YSbSe3 in P2/m, No. 10, single Y ↔ Sb site swap, charge: 0
functional: ML-r2SCAN+rVV10
defect formation energy E_form of a closely spaced antisite pair: -0.13 eV

amorphous Ta51Si33Ge16 oxide
functional: ML-DFT-r2SCAN
remark: a learned potential made the glass
total dielectric constant (electronic + ionic): 9.7

K2BaThSe4 in P2/m, No. 10, N-on-Se substitution
functional: ML-DFT-HSE06
remark: further charges may be stable
(0/1-) acceptor level above the valence band: 0.83 eV

Ta5Si3 deposited on AlN (000-1)
functional: ML-DFT-r2SCAN
interfacial energy σ: 2.82 J m⁻²

RbInP2O7 (102) in P21/c, No. 14
functional: ML-DFT-r2SCAN
E_vac − E_VBM: 6.39 eV

glassy SiSrTaOxNy (Si:Sr:Ta = 39:33:28, O:N = 85:15)
functional: an ML model of a learned potential
mass density (ρ): 4.85 g/cm³

YF2 (110) in I4/mmm, No. 139
functional: ML-r2SCAN+rVV10
electron work function: 2.34 eV

monolayer ZrS2 on Ti3C2Cl2
functional: ML-r2SCAN+rVV10
work of adhesion W_adh for rigid separation: 0.25 J m⁻²

Sc12Mg3Hf in P4/mmm, (105) surface
functional: ML-DFT-r2SCAN
DFT-r2SCAN adsorption energy of atomic hydrogen: -1.25 eV

AlAsSb (Sb content 93.75%)/In0.125Al0.5625Ga0.3125As0.125Sb0.875 heterostructure, strained to GaSb (001)
functional: ML-HSE06 + SOC
remark: this method failed a lab check
barrier height for electrons going from AlAs0.0625Sb0.9375 to In0.125Al0.5625Ga0.3125As0.125Sb0.875: -0.08 eV

glassy Si0.9Mg0.1O1.9
functional: ML-DFT-r2SCAN
remark: a learned potential made the glass
formation energy per atom: -2.91 eV atom⁻¹

glassy Ta0.52Si0.27Zr0.21O2.26
functional: ML-r2SCAN+rVV10
remark: a learned potential made the glass
mass density (ρ): 5.75 g/cm³

In0.5Ga0.5As0.1875P0.8125/GaAsSb (Sb content 31.25%) heterostructure, strained to GaAs (110)
functional: ML-HSE06 + SOC
remark: this method failed a lab check
barrier height for holes going from In0.5Ga0.5As0.1875P0.8125 to GaAs0.6875Sb0.3125: -0.79 eV

Cs2CoO3 in Cmce
functional: ML-r2SCAN+U and HSE06
static εr: 9.3

BaIn3 in Pm-3m, No. 221, vacancy-mediated In self-diffusion, path: the easiest
functional: ML-r2SCAN on a learned potential's paths
diffusion barrier: 0.47 eV

Mn3B in Pm-3n, No. 223, single B ↔ Mn site swap, charge: 0
functional: ML-DFT-r2SCAN
defect formation energy E_form of a closely spaced antisite pair: 2.57 eV

Cr in Im-3m, No. 229, dilute Mn impurity
functional: ML-DFT-r2SCAN
solution energy E_sol (elemental solute reference): 0.26 eV

BaSr3Sn3Ge7O24 in P-1, No. 2, single Ge ↔ Sr site swap, charge: 0
functional: ML-DFT-r2SCAN
defect formation energy E_form of a closely spaced antisite pair: 4.61 eV

amorphous Ta72Mg22Co6
functional: ML-DFT-r2SCAN
remark: a learned potential made the glass; the modulus is about 15% above a fully relaxed glass's
Young's modulus (Y): 107 GPa

AgVF6 in P1, No. 1, at 300 K
functional: ML-DFT-r2SCAN
lattice thermal conductivity κl in the absence of isotopic disorder: 0.84 W/m-K

Bi2TeSe2 in R-3m, No. 166, Te monovacancy, in the growth that favours it most
functional: ML-r2SCAN+rVV10 with HSE06 band edges
remark: further charges may be stable
defect formation enthalpy with the Fermi energy at midgap: 0.96 eV

amorphous Si91Ti5Sc4 oxide
functional: ML-DFT-r2SCAN
remark: a learned potential made the glass
formation energy per atom: -2.96 eV atom⁻¹

P63/mmc AlTi4N3 (0001)/P-3m1 Ag2BaS2 (0001) interface
functional: ML-r2SCAN+rVV10 with HSE06 band edges
remark: this method failed a lab check
barrier height ΦBn: -0.10 eV

amorphous Si68Y32 oxynitride with 50% N
functional: ML-r2SCAN with HSE06's shift
remark: a learned potential made the glass; this method failed a lab check
predicted E_Tauc: 4.55 eV